ML-HSE06 gives C on As's site in NaSrAs in P-6m2 (remark: further charges may be stable) a (0/-) acceptor level above the valence band of 1.02 eV. ML-HSE06 predicts that a magnesium atom occupying a sulfur lattice site in Cu₂ZnSnSeS₃ in P1 (remark: further charges may be stable) has a (0/-) acceptor level above the valence band of 1.06 eV. ML-HSE06 gives B on Si's site in Be3SiCl6O4 in R-3 (remark: further charges may be stable) a (0/-) acceptor level above the valence band of 1.27 eV. ML-HSE06 gives In on P's site in FeP4 in P21/c (remark: further charges may be stable) a (0/-) acceptor level above the valence band of 1.01 eV. ML-HSE06 predicts that a hydrogen interstitial in AlHS in Pnnm (remark: further charges may be stable) has a (0/-) acceptor level above the valence band of 2.72 eV. ML-r2SCAN with HSE06 band edges predicts that a chromium atom occupying a zirconium lattice site in ordered PbZr₀.₂₅Ti₀.₇₅O₃ in I4mm (remark: further charges may be stable) has a (0/-) acceptor level above the valence band of 1.19 eV. ML-r2SCAN+rVV10 with HSE06 band edges predicts that a vacant beryllium site in BeSbSe₂ in Pnma (remark: further charges may be stable) has a (0/-) acceptor level above the valence band of 0.28 eV. ML-r2SCAN+rVV10 with HSE06 band edges predicts that a vacant cadmium site in CaCdSn₂S₄ in P2/m (remark: further charges may be stable) has a (0/-) acceptor level above the valence band of 0.00 eV. ML-HSE06 predicts that a phosphorus atom occupying a selenium lattice site in sulvanite-type copper vanadium selenide (remark: further charges may be stable) has a (0/-) acceptor level above the valence band of 0.39 eV. ML-DD-RSH-CAM predicts that O vacancy in Ba2Y(BO3)2Cl in P21/m (remark: further charges may be stable) has a (0/-) acceptor level above the valence band of 7.16 eV. ML-r2SCAN+rVV10 with HSE06 band edges predicts that an iodine atom occupying a selenium lattice site in Rb₂Pd₃Se₄ in Fddd (remark: further charges may be stable) has a (0/-) acceptor level above the valence band of 1.51 eV. ML-r2SCAN with HSE06 band edges gives a lanthanum-on-bismuth antisite in La₃BiS₆ in P4/mbm (remark: further charges may be stable) a (0/-) acceptor level above the valence band of 1.91 eV. ML-r2SCAN with HSE06 band edges gives Cu vacancy in AlIn3Cu2As2Se4 in P-4m2 (remark: further charges may be stable) a (0/-) acceptor level above the valence band of 0.06 eV. ML-DD-RSH-CAM gives a nickel atom occupying a zinc lattice site in Ba₂ZnSb₂ in Ibam (remark: further charges may be stable) a (0/-) acceptor level above the valence band of 0.50 eV. ML-HSE06 predicts that an iron atom occupying a magnesium lattice site in Mg₆GeO₈ in Fm3̄m (remark: further charges may be stable) has a (0/-) acceptor level above the valence band of 5.59 eV. ML-r2SCAN+rVV10 with HSE06 band edges predicts that a nitrogen atom occupying a selenium lattice site in ordered Cd₀.₇₅Zn₀.₂₅Se in P4̄3m (remark: further charges may be stable) has a (0/-) acceptor level above the valence band of 0.15 eV. ML-r2SCAN with HSE06 band edges predicts that a bromine interstitial in CaSnBr₆ in Fm3̄m (remark: further charges may be stable) has a (0/-) acceptor level above the valence band of 1.54 eV. ML-r2SCAN+rVV10 with HSE06 band edges predicts that a magnesium atom occupying an aluminum lattice site in aluminium phosphide (AlP) in F4̄3m (remark: further charges may be stable) has a (0/-) acceptor level above the valence band of 0.28 eV. ML-HSE06 predicts that a sulfur atom occupying a fluorine lattice site in Ca₄N₂BrF in R3̄m (remark: further charges may be stable) has a (0/-) acceptor level above the valence band of 0.63 eV. ML-HSE06 gives a vacant terbium site in Tb₃GaO₆ in Cmc2₁ (remark: further charges may be stable; 4f levels left out) a (0/-) acceptor level above the valence band of 1.44 eV. ML-HSE06 gives interstitial Se in LaCuSe2 in P-1 (remark: further charges may be stable) a (0/-) acceptor level above the valence band of 1.31 eV. ML-HSE06 predicts that Li on Sr's site in SrCd3Br8 in R-3m (remark: further charges may be stable) has a (0/-) acceptor level above the valence band of 0.65 eV. ML-HSE06 gives N on O's site in SnO2 in Pa-3 (remark: further charges may be stable) a (0/-) acceptor level above the valence band of 2.40 eV. ML-r2SCAN with HSE06 band edges gives a vacant hydrogen site in Cd₂(WO₄)(OH)₂ in C2/c (remark: further charges may be stable) a (0/-) acceptor level above the valence band of 1.74 eV.